At the ML-DFT (r2SCAN) level, Va$_{\mathrm{Fe}}^{0}$ in Hf$_{5}$Fe$_{4}$Pd [P4/mmm] (Fe-rich growth conditions) shows a formation energy of 1.28 eV.

According to ML-DFT (r2SCAN), Va$_{\mathrm{Cu}}^{0}$ in Ta$_{9}$Nb$_{4}$V$_{2}$Cu$_{3}$ [R-3m] (Cu-rich growth conditions) has a formation energy of 1.94 eV.

According to ML-r²SCAN+rVV10, Va$_{\mathrm{S}}^{0}$ in Rb$_{2}$HgVS$_{4}$ [Fddd] (S-rich growth conditions) has a formation energy of 1.93 eV.

At the ML-DFT (r2SCAN) level, Va$_{\mathrm{Pd}}^{0}$ in GdPdZn$_{2}$ [Cmcm] (Pd-rich growth conditions) shows a formation energy of 2.10 eV.

According to ML-r²SCAN+U, a neutral Zr vacancy in Zr11C10O2 [P-3m1] (Zr-rich) has a formation energy of 6.86 eV.

According to ML-DFT (r2SCAN), Va$_{\mathrm{Ir}}^{0}$ in Ta$_{2}$IrC [P6$_{3}$/mmc] (Ir-rich growth conditions) has a formation energy of 2.36 eV.

At the ML-DFT (r2SCAN) level, Va$_{\mathrm{As}}^{0}$ in Ba$_{6}$As$_{3}$O$_{2}$ [I4/mmm] (As-rich growth conditions) shows a formation energy of 0.78 eV.

At the ML-DFT (r2SCAN) level, Va$_{\mathrm{Cu}}^{0}$ in copper gallium telluride [I-42d] (Cu-rich growth conditions) shows a formation energy of 0.07 eV.

According to ML-r²SCAN+rVV10, a neutral S vacancy in C6H17GeN3S3 [P-1] (S-rich) has a formation energy of 1.11 eV.

At the ML-r²SCAN+rVV10 level, Va$_{\mathrm{Se}}^{0}$ in titanium diselenide [P6$_{3}$/mmc] (Se-rich growth conditions) shows a formation energy of 2.08 eV.

At the ML-DFT (r2SCAN) level, Va$_{\mathrm{Ni}}^{0}$ in NiTi$_{3}$S$_{6}$ [P6$_{3}$22] (Ni-rich growth conditions) shows a formation energy of 0.49 eV.

According to ML-DFT (r2SCAN), Va$_{\mathrm{Ge}}^{0}$ in LaNiGe$_{2}$ [Cmcm] (Ge-rich growth conditions) has a formation energy of 1.75 eV.

At the ML-r²SCAN+rVV10 level, Va$_{\mathrm{Te}}^{0}$ in Sc$_{4}$SiSn$_{2}$Ge$_{2}$Te$_{3}$ [R-3m] (Te-rich growth conditions) shows a formation energy of 3.09 eV.

According to ML-DFT (r2SCAN), a neutral Ga vacancy in ErZnGa [P63mc] (Ga-rich) has a formation energy of 2.96 eV.

At the ML-DFT (r2SCAN) level, a neutral Cu vacancy in Zr4Cu2In5 [C2/m] (Cu-rich) shows a formation energy of 0.94 eV.

At the ML-r²SCAN+rVV10 level, Va$_{\mathrm{Li}}^{0}$ in Li$_{5}$GaS$_{4}$ [P2$_{1}$/m] (Li-rich growth conditions) shows a formation energy of 3.36 eV.